Machine-learning estimates for known or invented materials (not calculations)

According to ML-r2SCAN, Sn20 Sr1 Ti2 [Fd-3m] has an estimated Eg of 0.00 eV.
According to ML-r²SCAN with HSE06's shift, amorphous Sb16Te51Se33 (remark: a learned potential made the glass; this method failed a lab check) has an estimated band gap energy by the Tauc method of 0.67 eV.
According to ML-r²SCAN+rVV10 with HSE06 band edges, a film of hexagonal WS2(0001) on tetragonal ZrO2(001) has a ΔEv (film relative to the substrate) of 3.44 eV.
According to ML-r²SCAN+rVV10, C18H28N2O2 [P-1] has a hole effective mass mh* of 9.4 mₑ.
At the ML-r²SCAN+rVV10 with HSE06 band edges level, a film of mullite-type Bi2Al4O9(001) on orthorhombic P(010) shows a ΔEv (film relative to the substrate) of -1.49 eV.
According to ML-r²SCAN+rVV10, Ga2AlSb3 [I-4m2] has an electron effective mass of 0.098 mₑ.
At the ML-r²SCAN+rVV10 level, the Mg2 N4 Si1 Sn1 (110) surface [Pmn2_1] shows a surface energy of 1.82 J m⁻².
At the ML-HSE06 level, Cl on Se's site in CdZn4Te4Se [Imm2] (remark: further charges may be stable) shows an ε(0/−) − Ev of 1.79 eV.
At the ML-r2SCAN level, Ca(BF4)2 [P4/nnc] (remark: without LO-TO splitting) shows a highest optical phonon frequency at Γ of 1162 cm⁻¹.
According to ML-r2SCAN, the Ag host with Zn solute at T = 750 K has a segregation free energy at grain boundaries (ΔF_seg) of -0.14 eV.
According to ML-r2SCAN, Mo1 N4 Y2 [I4/mmm] has an estimated Eg of 0.00 eV.
According to ML-PBEsol, Ni2Rh6B [Pmmm] has a B0 of 259 GPa.
According to ML-r²SCAN+rVV10, Ca3 In8 Li3 [Immm] has a shear modulus of elasticity of 28.3 GPa.
According to ML-r²SCAN+rVV10, the (110) surface of TaNb3C4 [Pm-3m] has an electron work function of 3.67 eV.
At the ML-r²SCAN+rVV10 level, W5Si3(101) (W5Si3 type) with a Tl(0001) overlayer (remark: this method failed a lab check) shows a work of separation of 1.70 J m⁻².
According to ML-r²SCAN+rVV10, a zinc-blende ZnTe(110)/monoclinic TaSe3(001) junction (remark: this method failed a lab check) has a work of separation of 0.24 J m⁻².